Estimated by a model fitted to DFT

surrogate r2SCAN+rVV10 run on trigonal CaMg₂As₂(101̄1) deposited on rhombohedral Sr₂NI(101̄4) finished: work of separation = 0.83 J/m²
surrogate r2SCAN+rVV10 run on tetragonal Fe₂B(211) deposited on bcc V(100) finished: work of separation = 4.81 J/m²
surrogate r2SCAN+rVV10 run on cubic TaC(100) deposited on antifluorite Li₂O(111) (remark: this method failed a lab check: work of separation) finished: work of separation = 0.68 J/m²
surrogate r2SCAN+rVV10 run on Fddd RuAl2(001) on Imma Zn2SnO4(101) [spinel (111)] finished: work of separation = 1.64 J/m²
surrogate r2SCAN+rVV10 run on hexagonal Tc(0001) deposited on trigonal Sc₂C(0001) finished: work of separation = 3.88 J/m²
surrogate r2SCAN+rVV10 run on Im-3m Fe(110) on Pm-3m ZrIr3(111) finished: work of separation = 5.01 J/m²
surrogate r2SCAN+rVV10 run on cubic PdCu₃(111) deposited on hexagonal YCu₅(0001) finished: work of separation = 3.63 J/m²
surrogate r2SCAN+rVV10 run on cubic K₂Se(111) deposited on tetragonal InPS₄(100) finished: work of separation = 0.28 J/m²
surrogate r2SCAN+rVV10 run on orthorhombic FeAl₃Si₂(001) deposited on orthorhombic SrSnO₃(101) (remark: this method failed a lab check: work of separation) finished: work of separation = 2.68 J/m²
surrogate r2SCAN+rVV10 run on cubic ZrC(100) deposited on cubic Ca₃SnO(100) (remark: this method failed a lab check: work of separation) finished: work of separation = 1.24 J/m²
surrogate r2SCAN+rVV10 run on tetragonal InGaSb₂(100) [zincblende (110)] deposited on rhombohedral TiNb₃O₆(101̄1) finished: work of separation = 0.53 J/m²
surrogate r2SCAN+rVV10 run on tetragonal NbP(103) deposited on orthorhombic PtSi(101) finished: work of separation = 2.18 J/m²
surrogate r2SCAN+rVV10 run on L12 CuAu₃(100) deposited on spinel ZnCr₂O₄(100) (remark: this method failed a lab check: work of separation) finished: work of separation = 1.98 J/m²
surrogate r2SCAN+rVV10 run on rhombohedral NiS(022̄1) deposited on α-Pt₂Si(101) finished: work of separation = 1.71 J/m²
surrogate r2SCAN+rVV10 run on Cmcm Zr3AlN(010) on Fm-3m PbSe(100) (remark: this method failed a lab check: work of separation) finished: work of separation = 2.65 J/m²
surrogate r2SCAN+rVV10 run on Fm-3m Pd(100) on P42/mnm IrO2(101) finished: work of separation = 2.56 J/m²
surrogate r2SCAN+rVV10 run on rhombohedral Ni₃Se₂(101̄1) deposited on cubic CdTe(100) (remark: this method failed a lab check: work of separation) finished: work of separation = 0.42 J/m²
surrogate r2SCAN+rVV10 run on P63/mmc TaS2(0001) on Cmcm HfTe5(010) finished: work of separation = 0.24 J/m²
surrogate r2SCAN+rVV10 run on Pm-3m NiAl(110) on P4/nmm NaMgAs(101) (remark: this method failed a lab check: work of separation) finished: work of separation = 1.02 J/m²
surrogate r2SCAN+rVV10 run on Fd-3m LaMg2(111) on P4/mmm FePt(101) finished: work of separation = 3.15 J/m²
surrogate r2SCAN+rVV10 run on cubic Mg₂Ge(110) deposited on cubic SiC₂N₄(110) finished: work of separation = 0.9 J/m²
surrogate r2SCAN+rVV10 run on trigonal Si₃N₄(101̄0) deposited on cubic ZrOS(100) finished: work of separation = 2.39 J/m²
surrogate r2SCAN+rVV10 run on Fm-3m Rh(111) on Fm-3m K2Te(111) (remark: this method failed a lab check: work of separation) finished: work of separation = 1.11 J/m²
surrogate r2SCAN+rVV10 run on rhombohedral Cs₂O(0001) deposited on tetragonal HfO₂(101) finished: work of separation = 0.45 J/m²